Approximate values from a learned model for materials that may not exist (not first-principles results).

formula, space group, system, theory, remark, result
Ca4SiTe2, "Pmc2_1, #26", I substitutional on Te, "an ML model of the study of a defect (r2SCAN, against HSE06's band edges, with one trapped carrier's self-interaction removed)", further charges may be stable, defect formation enthalpy at mid-gap EF under the growth conditions most favourable to the defect 0.1 eV
SrMg(CO3)2, "R-3, #148", "Sr-on-Mg antisite defect, at the chemical potential limit most favorable to the defect", ML-r2SCAN with HSE06 band edges, further charges may be stable, defect formation energy at mid-gap 1.3 eV
CeO2, "P2_1/c, #14", "O self-interstitial, at the chemical potential limit most favorable to the defect", ML-r2SCAN with HSE06 band edges, further charges may be stable, defect formation energy at mid-gap 2.2 eV
Ga7AlP8, F-43m, "O on P's site, in the growth that favours it most", ML-r2SCAN with HSE06 band edges, further charges may be stable, defect formation energy at mid-gap 3.5 eV
Ag2CdGeS4, I-42m, "Ge vacancy, in the growth that favours it most", ML-r2SCAN+rVV10 with HSE06 band edges, further charges may be stable, defect formation energy at mid-gap 2.7 eV
SiS2, "P2_1/c, #14", "P substitutional on Si, at the chemical potential limit most favorable to the defect", ML-r2SCAN+rVV10 with HSE06 band edges, further charges may be stable, defect formation energy at mid-gap 0.7 eV
Sn2(SO4)3, "P-1, #2", "interstitial H atom, at the chemical potential limit most favorable to the defect", ML-r2SCAN+rVV10 with HSE06 band edges, further charges may be stable, defect formation energy at mid-gap 1.1 eV
Ca4HfTi3O12, "I4mm, #107", "interstitial W atom, at the chemical potential limit most favorable to the defect", ML-r2SCAN with HSE06 band edges, further charges may be stable, defect formation energy at mid-gap -1.2 eV
LaAgTe2, "P3m1, #156", "Ag vacancy, at the chemical potential limit most favorable to the defect", ML-r2SCAN with HSE06 band edges, further charges may be stable, defect formation energy at mid-gap -0.2 eV
ZrNiSn, "F-43m, #216", "In substitutional on Sn, at the chemical potential limit most favorable to the defect", ML-r2SCAN with HSE06 band edges, further charges may be stable, defect formation energy at mid-gap 0.3 eV
Cu2CdSnSe2S2, "C2, #5", "O substitutional on Se, at the chemical potential limit most favorable to the defect", ML-r2SCAN with HSE06 band edges, further charges may be stable, defect formation energy at mid-gap 1.0 eV
WSe2, "P6_3/mmc, #194", interstitial H atom, "an ML model of the study of a defect (r2SCAN+rVV10, against HSE06's band edges)", further charges may be stable, defect formation enthalpy at mid-gap EF under the growth conditions most favourable to the defect 1.7 eV
Ba4Ti3O10, Fmm2, "Fe on Ti's site, in the growth that favours it most", ML-r2SCAN with HSE06 band edges, further charges may be stable, defect formation energy at mid-gap 0.1 eV
BeSe, "F-43m, #216", "Al substitutional on Be, at the chemical potential limit most favorable to the defect", ML-r2SCAN with HSE06 band edges, further charges may be stable, defect formation energy at mid-gap 0.3 eV
CaSiO3, "C2/c, #15", interstitial F atom, "an ML model of the study of a defect (r2SCAN, against HSE06's band edges)", further charges may be stable, defect formation enthalpy at mid-gap EF under the growth conditions most favourable to the defect 0.7 eV
Ca6Bi2AsSb, P21/c, "As vacancy, in the growth that favours it most", ML-r2SCAN+rVV10 with HSE06 band edges, further charges may be stable, defect formation energy at mid-gap 1.5 eV
Ga3O3N, "R-3m, #166", "Mg substitutional on Ga, at the chemical potential limit most favorable to the defect", ML-r2SCAN with HSE06 band edges, further charges may be stable, defect formation energy at mid-gap 1.3 eV
huntite CaMg3(CO3)4, -, "interstitial H atom, at the chemical potential limit most favorable to the defect", ML-r2SCAN with HSE06 band edges, further charges may be stable, defect formation energy at mid-gap 1.9 eV
YScO3, "Pnma, #62", "interstitial K atom, at the chemical potential limit most favorable to the defect", ML-r2SCAN with HSE06 band edges, further charges may be stable, defect formation energy at mid-gap 6.3 eV
Dy3Ag3Bi4, "I-43d, #220", interstitial Au atom, "an ML model of the study of a defect (r2SCAN+rVV10, against HSE06's band edges)", further charges may be stable, defect formation enthalpy at mid-gap EF under the growth conditions most favourable to the defect 0.8 eV
GaSb, "F-43m, #216", "N substitutional on Sb, at the chemical potential limit most favorable to the defect", ML-r2SCAN+rVV10 with HSE06 band edges, further charges may be stable, defect formation energy at mid-gap 2.4 eV
AgCuBeSiTe4, "I-4, #82", interstitial Mg atom, "an ML model of the study of a defect (r2SCAN+rVV10, against HSE06's band edges)", further charges may be stable, defect formation enthalpy at mid-gap EF under the growth conditions most favourable to the defect 2.7 eV
Ag2CdSnSeS3, Cm, "Sb on Sn's site, in the growth that favours it most", ML-r2SCAN+rVV10 with HSE06 band edges, further charges may be stable, defect formation energy at mid-gap 0.7 eV
CuZnGaSe3, Cm, "Au on Zn's site, in the growth that favours it most", ML-r2SCAN with HSE06 band edges, further charges may be stable, defect formation energy at mid-gap 0.4 eV